Neither calculated nor measured, every value below is a machine-learned model's estimate of what the named method would find. Some random noise has been added.

ML-estimated HSE06 hybrid DFT puts the association energy for neutral pair from neutral constituents (energy cost of separating the pair) for the Br–Co complex (Br_{Si}–Co_{i}) in diamond cubic Si at 1.8 eV.
In the ML-estimated HSE06 hybrid DFT description of the Fe-Ge pair (Fe_{Si}–Ge_{Si}) in silicon-I, the binding energy of the complex (neutral defects, energy cost of separating the pair) is 0.1 eV.
With ML-estimated HSE06 hybrid DFT, the interstitial-to-cluster binding energy for the Li_i defect added to a vacancy with two B on neighbouring lattice sites in diamond-cubic Ge (Fd-3m) (remark: all defects neutral) is 2.1 eV.
For a system consisting of P substituting for Si paired with the Nb interstitial (P$_{Si}$–Nb$_{i}$) in zinc blende Si$_{0.5}$Ge$_{0.5}$ (ordered alloy structure), the ML-estimated HSE06 hybrid DFT complex binding energy for neutral pair from neutral constituents (positive means attraction) is about 0.37 eV.
Entry for a complex of one vacancy and three S and one B on adjoining lattice sites in diamond cubic silicon: ML-estimated HSE06 hybrid DFT vacancy-dopant cluster binding energy (amount by which the neutral cluster lies below all its isolated neutral parts) = 9.1 eV.
For a system consisting of the defect in diamond-cubic Ge (Fd-3m) made by adding the S interstitial to a monovacancy with four Mg substituted in its first shell (remark: all defects neutral), the ML-estimated HSE06 hybrid DFT stepwise interstitial binding energy is 5.6 eV.
For the Na–C complex (Na_Si–Cᵢ) in zinc-blende SiGe (an ordered alloy), the ML-estimated HSE06 hybrid DFT pairing energy (neutral pair from neutral constituents, energy cost of separating the pair) is 2.8 eV.
